Within ML-r2SCAN meta-GGA, HfMnRuRh (F-43m) is found to have a plasma frequency of 3.93 eV.
A dilute solid solution of antimony in Pt (P6<sub>3</sub>/mmc) was studied in ML-r2SCAN meta-GGA, where its heat of solution from its element equals -0.57 eV.
Within ML-r2SCAN+rVV10 with HSE06 band edges, the Mo (110)–BaO (001) interface is found to have an electron barrier of 0.49 eV.
Within ML-r2SCAN+rVV10, R-3m Ba3Nb2O8(0001) on F-43m GaSb(110) (remark: this method failed a lab check) is found to have a work of separation of 0.22 J/m².